CuTa<sub>2</sub>S<sub>4</sub> (space group P3m1, trigonal) by ML-r2SCAN+rVV10 → intraband plasma frequency 2.6 eV
BaCa<sub>2</sub>GaAg<sub>4</sub> (space group R-3m, rhombohedral) by ML-DFT (r2SCAN) → intraband plasma frequency 3.5 eV
HfRhPt<sub>6</sub> (space group P4/mmm, tetragonal) by ML-DFT (r2SCAN) → intraband plasma frequency 4.3 eV
U2ZrS5 (space group Pnma) by ML-DFT (r2SCAN) → intraband plasma frequency 0.4 eV
Al<sub>24</sub>Pd<sub>6</sub>Pt<sub>3</sub>Rh<sub>2</sub>Au (space group P3m1, trigonal) by ML-DFT (r2SCAN) → intraband plasma frequency 4.9 eV
Rh<sub>2</sub>Ag<sub>3</sub>Au (space group P-3m1, trigonal) by ML-DFT (r2SCAN) → intraband plasma frequency 4.9 eV
Ca<sub>2</sub>Cu<sub>3</sub>Zn (space group Fmmm, orthorhombic) by ML-DFT (r2SCAN) → intraband plasma frequency 5.6 eV
SrMgTi<sub>6</sub>MoN<sub>10</sub> (space group Fm-3m, cubic) by ML-DFT (r2SCAN) → intraband plasma frequency 3.2 eV
EuZrTe3 (space group Pnma) by ML-DFT (r2SCAN) → intraband plasma frequency 0.8 eV
ZnZr<sub>6</sub>Nb<sub>4</sub> (space group Cmcm, orthorhombic) by ML-DFT (r2SCAN) → intraband plasma frequency 3.0 eV
Sc<sub>9</sub>Ga<sub>3</sub>C<sub>2</sub> (space group P-3m1, trigonal) by ML-DFT (r2SCAN) → intraband plasma frequency 2.0 eV
La<sub>6</sub>Ge<sub>16</sub>Pd<sub>6</sub>PtRh<sub>3</sub> (space group Cm, monoclinic) by ML-DFT (r2SCAN) → intraband plasma frequency 3.3 eV